Output of a DFT surrogate

When B₄Ir₄Lu (space group P4₂/n) is calculated with ML-r2SCAN, the Poisson ratio is 0.380. We ran ML-r2SCAN on Al₂LiMg (space group F4̄3m) and found that its Poisson ratio is 0.215.